| Crystal | Space group | System | Theory | Remark | Result |
|---|---|---|---|---|---|
| Y2C on F-terminated diamond(111) | - | - | ML-r²SCAN with HSE06 band edges | this method failed a lab check | Ec − EF at the interface 1.0 eV |
| crystalline V3MoN4 on amorphous ZrO2 with 2 O/nm² between them | - | - | ML-r²SCAN | a learned potential made the glass | work of separation W_sep without relaxation 3.2 J/m^2 |
| Ba4Sr9Zn3In4Rh4 | I4/mmm | - | ML-r²SCAN | - | plasma frequency ωp 1.8 eV |
| Sc17Hf6AsO36 | P1 | - | ML-r²SCANh | - | ΔHf -3.8 eV per atom |
| Cs3Hg3SbAs2 | P-1 | temperature: 300 | ML-r²SCAN | - | isotope-pure κph at T = 300 K, averaged over directions (BTE, r2SCAN) 0.32 W m-1 K-1 |
| junction between CdTe and CdSe1−xTex (x = 0.5) (substrate: ZnTe(001)) | - | - | ML-HSE06 + SOC | this method failed a lab check | valence band offset ΔEv (positive if lower in CdSe0.5Te0.5) 0.4 eV |
| amorphous Si92Ba8 oxynitride with 19% N | - | - | ML-r²SCAN+rVV10 | a learned potential made the glass | ΔE_form -2.6 eV per atom |
| ScAs | Cccm | (331) slab | ML-r²SCAN | - | E_vac − EF 4.3 eV |
| Dy3AsO3 | C2/m | - | ML-r²SCAN | without LO-TO splitting | ω_max(Γ) 581 1/cm |
| orthorhombic Ca3SiO(100) with a monoclinic Hf2Te(001) overlayer | - | - | ML-r²SCAN+rVV10 with HSE06 band edges | this method failed a lab check | Ec − EF at the interface 0.8 eV |
| BaAg2HfTe4 | I222 | - | ML-r²SCAN and r²SCAN+rVV10 | - | optical permittivity ε_opt 8 |
| KHgF3 | Pm-3m | (110) slab, from the bulk band edges | ML-r²SCAN | - | ionisation energy 6.6 eV |